Crystal; Space group; Theory; Mean phonon frequency [cm-1]
Sr3LaMn2W2O12; P1; ML-r2SCAN+U; 302
CrVS; P2₁3; ML-r2SCAN meta-GGA; 255
Sr₁₆La₇ScAl₈S₄₀; P3m1; ML-r2SCAN meta-GGA; 199
Ni₂IrO₄; P4₁22; ML-r2SCAN meta-GGA; 353